At the ML-r2SCAN with HSE06 band edges level, FeCo2Si on Si(001), with segregated Au (remark: this method failed a lab check) shows an n-type barrier height of 0.60 eV.
According to ML-r²SCAN, Zr12Nb3Al2N10 in P21/m has a compression modulus of 207 GPa.
At the ML model of a dielectric-dependent hybrid + spin-orbit coupling level, LaGaO3/PbTiO3 on SrHf0.75Ti0.25O3(001) (remark: this method failed a lab check) shows a barrier height for electrons going from LaGaO₃ to PbTiO₃ of -1.97 eV.
At the ML-r2SCAN+rVV10 with HSE06 band edges level, the point defect Si_As in SbAsO₄ in P2₁/m (remark: further charges may be stable) shows an acceptor ionization energy (0/-1) of 0.92 eV.
According to ML-r²SCAN, a neutral Co vacancy in Y2Co3Sn5 in Cmc21 (Co-rich) has a defect formation energy of 0.11 eV.
At the ML-GGA-PBEsol level, the LiMgPdSb(100) surface in F4̄3m shows a γ_surf of 0.65 J m⁻².
At the ML-GGA-PBEsol level, CoRu₃₄O₂ in P3̄m1 shows a bulk resistivity at room temperature of 17.1 uOhm cm.
At the ML-r2SCAN with HSE06 band edges level, c-BN(001) with a MnSi overlayer (remark: this method failed a lab check) shows an n-type barrier height of 3.07 eV.
According to ML-r2SCAN with hybrid band edges, amorphous Ta0.9Nb0.1Se2.5 on GaN (remark: a learned potential made the glass; this method failed a lab check) has a barrier height for electrons going from GaN to Ta₀.₉Nb₀.₁Se₂.₅ of 0.90 eV.
According to ML-r2SCAN+rVV10, the mercury(II) bromide iodide(021) surface in Cmc2₁ has a γ_surf of 0.18 J m⁻².
At the ML-r2SCAN+rVV10 level, Nd6CuW2O13Cl5 in P-1 shows a modulus of rigidity (G) of 50 GPa.
According to ML-r2SCAN+rVV10, amorphous La90H10 oxide (remark: a learned potential made the glass) has a Young's modulus (Y) of 75 GPa.
According to ML-r2SCAN with HSE06's shift, amorphous SiBaAlSrON (25.7 at.% Si, 12.8 at.% Ba, 3.1 at.% Al, 2.7 at.% Sr, 23.9 at.% O and 31.7 at.% N) (remark: a learned potential made the glass; this method failed a lab check) has a predicted band gap energy by the Tauc method of 3.98 eV.
At the ML-r²SCAN level, SiBCP in Pmn2₁ shows a predicted E_g of 1.00 eV.
According to ML-r²SCAN, La₂NiPtP₂ in P6̄m2 has a modulus of rigidity (G) of 51 GPa.
According to ML-r2SCAN+rVV10, KAc₃GeTe₃ in P31m has an average electron effective mass of 0.40 m_e.
At the ML-r2SCAN with HSE06's shift level, amorphous Ca51Si49 oxynitride with 20% N (remark: a learned potential made the glass; this method failed a lab check) shows a predicted band gap energy by the Tauc method of 5.19 eV.
At the ML-r2SCAN on a learned potential's paths level, Al migration by the vacancy mechanism in Al8BiAs7 in F-43m (charge: 3, path: the easiest) shows a migration barrier of 1.88 eV.
According to ML-r²SCAN, the neutral point defect Vac_Ag in Cd₃Ag₉Te₁₆H₄ in P4̄3m (Ag-rich) has a defect formation energy of 0.62 eV.
At the ML-r2SCAN+rVV10 level, Ge3SBr8 in Cmcm shows an average electron effective mass of 0.85 m_e.
According to ML-r²SCAN, the (102) surface of Ti4Ir3Zn in Fmmm has a γ_surf of 2.01 J m⁻².
According to an ML model of the study of a defect (r2SCAN, against HSE06's band edges, with one trapped carrier's self-interaction removed), the point defect Bᵢ in Sn₃GeO₈ in Immm (remark: further charges may be stable) has a defect formation energy at mid-gap under the most favorable growth conditions of -1.05 eV.
At the ML-r²SCAN level, Zr₅CoPb₃ in P6₃/mcm shows a formation energy per atom of -0.37 eV per atom.
At the ML-r2SCAN+rVV10 level, C15H26O3S in P1 shows a formation energy per atom of -0.23 eV per atom.